{"compound": "rhombohedral Al4C3", "space_group": "R-3m", "system": "Ge atom occupying an Al lattice site, in the growth that favours it most", "method": "ML-r²SCAN with HSE06 band edges", "remark": "further charges may be stable", "defect formation enthalpy with the Fermi energy at midgap [eV]": 0.87}
{"compound": "tetragonal Zn2ZrO4", "space_group": "P4322", "system": "Ag atom occupying a Zr lattice site, in the growth that favours it most", "method": "ML-r²SCAN with HSE06 band edges", "remark": "further charges may be stable", "defect formation enthalpy with the Fermi energy at midgap [eV]": 2.05}
{"compound": "orthorhombic LiCuGaAlS4", "space_group": "P2221", "system": "F atom occupying a S lattice site", "method": "an ML model of the study of a defect (r²SCAN+rVV10, against HSE06's band edges)", "remark": "further charges may be stable", "E_form (mid-gap Fermi level, growth conditions favoring the defect) [eV]": 2.02}
{"compound": "SiGe", "space_group": "Pnma", "system": "Zn on Ge's site, in the growth that favours it most", "method": "ML-r²SCAN+rVV10 with HSE06 band edges", "remark": "further charges may be stable", "defect formation enthalpy with the Fermi energy at midgap [eV]": 1.19}
{"compound": "rhombohedral CuInO2", "space_group": "R-3m", "system": "Nd atom occupying a Cu lattice site, in the growth that favours it most", "method": "ML-r²SCAN with HSE06 band edges", "remark": "further charges may be stable", "defect formation enthalpy with the Fermi energy at midgap [eV]": 3.25}
{"compound": "hexagonal Ba2CrRuO6", "space_group": "P63mc", "system": "O monovacancy, in the growth that favours it most", "method": "ML-r²SCAN with HSE06 band edges", "remark": "further charges may be stable", "defect formation enthalpy with the Fermi energy at midgap [eV]": 0.83}
{"compound": "tetragonal BeGeN2", "space_group": "P-4m2", "system": "Ga atom occupying a Ge lattice site", "method": "an ML model of the study of a defect (r²SCAN, against HSE06's band edges)", "remark": "further charges may be stable", "E_form (mid-gap Fermi level, growth conditions favoring the defect) [eV]": 0.45}
{"compound": "monoclinic Ca3Ga2P4", "space_group": "C2/c", "system": "Si atom occupying a Ga lattice site, in the growth that favours it most", "method": "ML-r²SCAN with HSE06 band edges", "remark": "further charges may be stable", "defect formation enthalpy with the Fermi energy at midgap [eV]": 0.69}
{"compound": "TlDyCl4", "space_group": "C2/c", "system": "Cl vacancy, in the growth that favours it most", "method": "ML-r²SCAN+rVV10 with HSE06 band edges", "remark": "further charges may be stable", "defect formation enthalpy with the Fermi energy at midgap [eV]": 1.03}
{"compound": "hexagonal Er3CuGeS7", "space_group": "P63", "system": "H interstitial, in the growth that favours it most", "method": "ML-r²SCAN with HSE06 band edges", "remark": "further charges may be stable", "defect formation enthalpy with the Fermi energy at midgap [eV]": 1.83}
{"compound": "CrTiO5", "space_group": "Pnma", "system": "O vacancy", "method": "an ML model of the study of a defect (r²SCAN, against HSE06's band edges)", "remark": "further charges may be stable", "E_form (mid-gap Fermi level, growth conditions favoring the defect) [eV]": -0.31}
{"compound": "CaZn2N2", "space_group": "P-3m1", "system": "interstitial H, in the growth that favours it most", "method": "ML-r²SCAN with HSE06 band edges", "remark": "further charges may be stable", "defect formation enthalpy with the Fermi energy at midgap [eV]": 1.03}
{"compound": "rhombohedral ordered MgTe0.2Se0.8", "space_group": "R-3m", "system": "Mg-on-Te antisite, in the growth that favours it most", "method": "ML-r²SCAN+rVV10 with HSE06 band edges", "remark": "further charges may be stable", "defect formation enthalpy with the Fermi energy at midgap [eV]": 0.81}
{"compound": "InNbO4", "space_group": "P2/c", "system": "interstitial H, in the growth that favours it most", "method": "ML-r²SCAN with HSE06 band edges", "remark": "further charges may be stable", "defect formation enthalpy with the Fermi energy at midgap [eV]": -0.08}
{"compound": "antifluorite Ca2Si", "system": "N atom occupying a Si lattice site, in the growth that favours it most", "method": "ML-r²SCAN with HSE06 band edges", "remark": "further charges may be stable", "defect formation enthalpy with the Fermi energy at midgap [eV]": 1.62}
{"compound": "monoclinic ordered HgGeAs0.5P1.5", "space_group": "C2", "system": "Li atom occupying a Hg lattice site, in the growth that favours it most", "method": "ML-r²SCAN with HSE06 band edges", "remark": "further charges may be stable", "defect formation enthalpy with the Fermi energy at midgap [eV]": 0.51}